indium monoselenide (R3m), Bi dopant on a Se site
functional: ML-r²SCAN+rVV10 with HSE06 band edges
remark: further charges may be stable
(0/-1) acceptor level above the valence band: 0.23 eV